Neither calculated nor measured, every value below is a machine-learned model's estimate of what the named method would find. Some random noise has been added.

Going by ML-r2SCAN, the relaxed film-substrate work of separation for the interface between AgMg(110) and Mg-ended aluminium diboride-structured MgB₂(0001) containing 7.8 sulfur atoms per square nanometre (remark: not checked against measurements) should be 1.55 J m⁻².
With ML-r2SCAN, the relaxed adhesion energy (work per area to split the interface, minimized over which surface keeps the impurity) for the Cu(111)/scheelite-structured HfGeO₄(001) interface after the addition of oxygen at an areal density of 4.3 nm^-2 (remark: not checked against measurements) is 1.1 J m⁻².
In the ML-r2SCAN+rVV10 description of the Ag(111)/SiO₂(001) (α-cristobalite type) boundary decorated with zirconium at 0.40 monolayer coverage (remark: this method failed a lab check: a work of adhesion's change between two substrates), the film-substrate work of separation (including relaxation, with the impurity remaining on the surface where it is more stable) is 1.8 J m⁻².
Note that the ML-r2SCAN work of separation after relaxation for the Ta(110)/Al₂O₃(100) (β-gallia type) junction incorporating a sheet density of 7.7e14 hydrogen atoms per cm² (remark: not checked against measurements) is about 0.1 J m⁻².
With exchange and correlation described by ML-r2SCAN+rVV10, the relaxed adhesion energy (work per area to split the interface, minimized over which surface keeps the impurity) for the Fe(110)/rock salt-structured NaCl(110) boundary decorated with 0.58 ML of oxygen (remark: this method failed a lab check: a work of adhesion's change between two substrates) is 0.43 J m⁻².
Applied to the Ir(001)/rock salt-structured TiN(001) junction incorporating an amount of manganese equivalent to 0.55 ML (remark: not checked against measurements), ML-r2SCAN gives the relaxed work of separation (impurity left on the energetically preferred surface) as 2.8 J m⁻².
Within the ML-r2SCAN approximation, the film-substrate work of separation (including relaxation, with the impurity remaining on the surface where it is more stable) for Au(111) on scheelite-structured SrMoO₄(001) with titanium at an areal density of 13.8 nm^-2 trapped beneath the film (remark: not checked against measurements) takes the value 2.9 J m⁻².
Result for Re(0001) on anti-anatase-structured Mo₂N(001) with boron at a coverage of 1/3 ML where the two meet (remark: not checked against measurements), ML-r2SCAN level, relaxed separation energy per unit area: 3.7 J m⁻².
Result for In(101)/B-ended aluminium diboride-structured MgB₂(0001) with 6.8e14 zirconium atoms per square centimetre between film and substrate (remark: not checked against measurements), ML-r2SCAN level, relaxed separation work: 2.47 J m⁻².
With ML-r2SCAN, the relaxed work of separation (impurity left on the energetically preferred surface) for rock salt-structured TiN(110) coated with Ag(001), with 11.9 atoms/nm² of carbon at the boundary (remark: not checked against measurements) is about 1.4 J m⁻².
In this work, the impurity-modified work of separation for Re(0001) in contact with zircon-structured YVO₄(100) across an interface containing chlorine at 1/2 monolayer coverage (remark: this method failed a lab check: a work of adhesion's change between two substrates) at the ML-r2SCAN+rVV10 level is 0.3 J m⁻².
Using ML-r2SCAN, we find that the work of adhesion (energy per area to part the interface into relaxed surfaces, leaving the impurity where the energy is lower) for a layer of Ag(111) on a substrate of molybdenum disilicide-structured WSi₂(001) with an amount of phosphorus equivalent to 1/2 ML sandwiched between them (remark: not checked against measurements) is 0.7 J m⁻².
The short answer is that the ML-r2SCAN relaxed film-substrate work of separation for the interface between NiAl(110) and FeB-structured TiB(210) containing 7.7 atoms/nm² of carbon (remark: not checked against measurements) is 1.9 J m⁻².
[ML-r2SCAN] The impurity-modified work of separation for an interface holding sulfur at an areal density of 2.1 nm^-2 between Ni(001) and Ta-ended TaN(0001) (ε-TaN type) (remark: not checked against measurements) is 4.6 J m⁻².
Method: ML-r2SCAN+rVV10; property: relaxed interfacial work of separation; structure: Pd(111) in contact with rutile-structured SnO₂(110) across an interface containing chlorine at a dose of 7.8e14 cm^-2 (remark: this method failed a lab check: a work of adhesion's change between two substrates); value: about 0.52 J m⁻².
